Estimates for ideal, clean interfaces

Pm-3m LaZn(110)/P-4m2 Si3Ge(110) [diamond structure (100)] interface by ML-r²SCAN+rVV10 (remark: this method failed a lab check: work of separation) => work of separation 2.58 J/m²
I4/mmm VNi3(001)/Pnma PtSi(100) interface by ML-r²SCAN+rVV10 => work of separation 4.28 J/m²
P63/mmc Zr(0001)/Fd-3m SrPd2(111) interface by ML-r²SCAN+rVV10 => work of separation 2.52 J/m²
R-3m NaHF2(01-12) on Pm-3m CsPbF3(110) by ML-r²SCAN+rVV10 => work of separation 0.4 J/m²
Pnma CoB(110) on P63/mmc Zr(0001) by ML-r²SCAN+rVV10 => work of separation 4.8 J/m²
Be(0001)/Si-ended La2SiO5(010) by ML-r²SCAN+rVV10 (remark: this method failed a lab check: a work of adhesion's change between two substrates) => work of separation 0.77 J/m²
P63/mmc Mo2GaC(0001)/Ibam SiS2(100) interface by ML-r²SCAN+rVV10 (remark: this method failed a lab check: work of separation) => work of separation 2.09 J/m²
R-3m Sr2NI(10-14) on Pnma MoO3(100) by ML-r²SCAN+rVV10 => work of separation 0.76 J/m²
P-3m1 Ta2C(0001)/P63/mmc Ti(0001) interface by ML-r²SCAN+rVV10 => work of separation 5.09 J/m²
Fm-3m Pt(111) on Pm-3m FeNi3(100) by ML-r²SCAN+rVV10 => work of separation 5.38 J/m²
Sr(111)/RuO2(100) by ML-r²SCAN+rVV10 (remark: this method has passed no lab check, and failed one on pairs that react) => work of separation 3.24 J/m²
Pnma Sr3GeO(010)/I-42m NiSi3P4(100) interface by ML-r²SCAN+rVV10 => work of separation 1.42 J/m²
P3121 BaZnO2(01-12)/Imma Zn2SnO4(001) [spinel (100)] interface by ML-r²SCAN+rVV10 => work of separation 1.89 J/m²
La(001) on ZnO(11−20) (wurtzite structure) by ML-r²SCAN+rVV10 (remark: this method failed a lab check: a work of adhesion's change between two substrates) => work of separation 2.29 J/m²
Pm-3m FeNi3(110) on Pbca PdSe2(001) by ML-r²SCAN+rVV10 (remark: this method failed a lab check: work of separation) => work of separation 1.86 J/m²
I4/mcm Ta2B(001)/Pnnm RuP2(101) interface by ML-r²SCAN+rVV10 (remark: this method failed a lab check: work of separation) => work of separation 5.4 J/m²